Learned estimates of DFT results for known or invented materials

We ran ML-r²SCAN with HSE06 band edges on rhodium dioxide on silicon(001) (remark: this method failed a lab check) and found that its electron Schottky barrier is 0.6 eV.
When a (01-12)-oriented surface of Mo3S4 (R-3) is calculated with ML-r²SCAN, the workfunction is 5.4 eV.
When a (101)-oriented surface of NaC2 (Pnnm) is calculated with ML-r²SCAN, the E_vac − E_VBM is 3.8 eV.
When a tungsten(100) [Pm-3n]/silver thiophosphate (010) [Pmn21] stack is calculated with ML-r²SCAN+rVV10 with HSE06 band edges (remark: this method failed a lab check), the electron Schottky barrier is 1.3 eV.